Estimated by a model fitted to DFT

| crystal | symmetry | case | method | remark | result |
|---|---|---|---|---|---|
| HfO2 | Pca21 | W on Hf's site next to interstitial H | surrogate HSE06 | shallow levels aren't counted | charge-state transition level (−5/−4) referenced to the VBM 5.5 eV |
| 3C-SiC | F-43m | As on C's site next to Pd on Si's site | estimated HSE06 | shallow levels aren't counted | charge-state transition level (0/+1) referenced to the VBM 0.48 eV |
| wurtzite AlN | - | iron–oxygen defect pair (Fe(Al)–O(N)) | ML-estimated HSE06 | shallow levels aren't counted | charge-state transition level (0/+1) referenced to the VBM 2.34 eV |
| wurtzite GaN | P63mc | Ag on Ga's site next to interstitial Cu | ML-estimated HSE06 | shallow levels aren't counted | charge-state transition level (−1/0) referenced to the VBM 1.7 eV |
| zinc-blende InP | F-43m, No. 216 | tin–manganese defect pair (Sn(In)–Mn(i)) | ML-estimated HSE06 | shallow levels aren't counted | charge-state transition level (+1/+2) referenced to the VBM 0.67 eV |
| C | Fd-3m | F on C's site next to interstitial H | surrogate HSE06 | shallow levels aren't counted | charge-state transition level (−1/0) referenced to the VBM 3.79 eV |
| zinc-blende GaAs | - | aluminum–copper defect pair (Al(Ga)–Cu(Ga)) | surrogate HSE06 | shallow levels aren't counted | charge-state transition level (−2/−1) referenced to the VBM 0.51 eV |
| diamond-cubic Ge | - | carbon–tellurium defect pair (C(Ge)–Te(Ge)) | ML-HSE06 | shallow levels aren't counted | charge-state transition level (0/+1) referenced to the VBM 0.5 eV |
| diamond cubic Si | Fd-3m, No. 227 | germanium–manganese defect pair (Ge(Si)–Mn(i)) | surrogate HSE06 | shallow levels aren't counted | charge-state transition level (0/+1) referenced to the VBM 1 eV |
| hexagonal La2O3 | P-3m1 | Zr on La's site next to interstitial H | ML-HSE06 | shallow levels aren't counted | charge-state transition level (0/+2) referenced to the VBM 3.33 eV |
| 2H-MoS2 | - | fluorine–cobalt defect pair (F(S)–Co(i)) | estimated HSE06 | shallow levels aren't counted | charge-state transition level (−1/0) referenced to the VBM 1.42 eV |
| monoclinic ZrO2 | - | barium–yttrium defect pair (Ba(Zr)–Y(Zr)) | ML-estimated HSE06 | shallow levels aren't counted | charge-state transition level (+1/+2) referenced to the VBM 0.31 eV |